Machine-learning estimates for materials that may not exist (not first-principles results)

ML-r2SCAN run on Ag3P (Pmmn) finished: absorption cross section per unit volume of a small sphere in water from 700 to 1350 nm = 3.89 μm²/μm³